- YSc3In15Ga5Pd2 (space group I4/mmm, #139): ML-r²SCAN ω_p 4.0 eV
- La4YAl2 (space group R-3m): ML-r²SCAN ω_p 2.6 eV
- Ti2Nb2In (space group C2/m, #12): ML-r²SCAN ω_p 2.7 eV
- AlFeCu3PdPt3 (space group P3m1, #156): ML-r²SCAN ω_p 4.9 eV
- Ca5Mg3TiW7 (space group P-1, #2): ML-r²SCAN ω_p 2.5 eV
- Ru3RhSn4 (space group Pmmm, #47): ML-r²SCAN ω_p 4.5 eV
- Fe3Pt4Al (space group Pmmm, #47): ML-r²SCAN ω_p 5.1 eV
- Ti4Ni3Pt2 (space group R-3m, #166): ML-r²SCAN ω_p 2.4 eV
- Mg2Pt9Zn (space group P4/mmm, #123): ML-r²SCAN ω_p 5.4 eV
- Ti4NbN5 (space group I4/m, #87): ML-r²SCAN unscreened plasma frequency ω_p from the r²SCAN functional 7.1 eV
- CaLa3Bi2 (space group P-4m2): ML-r²SCAN+rVV10 ω_p 1.9 eV
- BaPd3Ag9 (space group C2/m): ML-r²SCAN ω_p 4.7 eV
- Y6Bi3As2Se (space group C2/m, #12): ML-r²SCAN+rVV10 ω_p 3.0 eV
- AgPdZn2In (space group Cccm, #66): ML-r²SCAN ω_p 6.5 eV
- Au2CoPd3Si4 (space group P-4m2, #115): ML-r²SCAN ω_p 4.1 eV
- Sr3ZrPd4 (space group P4/mmm, #123): ML-r²SCAN ω_p 3.6 eV
- TiCrNi9O18 (space group Imm2, #44): ML-r²SCAN+U ω_p 0.9 eV
- YMg2Ga6 (space group P6/mmm, #191): ML-r²SCAN ω_p 6.2 eV
- CuAuZn2 (space group Fm-3m, #225): ML-r²SCAN ω_p 9.4 eV
- ordered PdTe0.5Se1.5 (space group C2/m, #12): ML-r²SCAN unscreened plasma frequency ω_p from the r²SCAN functional 3.4 eV
- Au2AgGa (space group P6_3/mmc, #194): ML-r²SCAN ω_p 7.2 eV
- Cu3WHf4 (space group P-43m): ML-r²SCAN+rVV10 ω_p 3.6 eV
- Pt6Al5 (space group Immm, #71): ML-r²SCAN ω_p 4.6 eV
- LaPd2Au (space group Pmma): ML-r²SCAN ω_p 3.4 eV
- LaPGe (space group P3m1, #156): ML-r²SCAN ω_p 3.3 eV
- TbMn4Al26In2Rh3 (space group P-3m1, #164): ML-r²SCAN ω_p 2.5 eV
- Ti10MnSb5 (space group I422, #97): ML-r²SCAN ω_p 1.9 eV
- Y3Fe6Os2Ir (space group R-3m, #166): ML-r²SCAN ω_p 2.4 eV
- Ru2TaGa (space group I4cm, #108): ML-r²SCAN ω_p 1.2 eV
- Hf2Ta2SiGe (space group P4/nmm): ML-r²SCAN ω_p 4.1 eV
- BaYAlGe (space group Amm2, #38): ML-r²SCAN ω_p 2.2 eV
- CaLaAl5 (space group P4/mmm, #123): ML-r²SCAN ω_p 4.8 eV